Values estimated by a neural network for materials that may not exist.

Crystal & Space group & Functional & Cohesive energy with SOC [eV atom⁻¹] \\
\hline
Yb12Mg4AlGa3As2 & P4/mmm & ML-DFT (r2SCAN) & 2.83 \\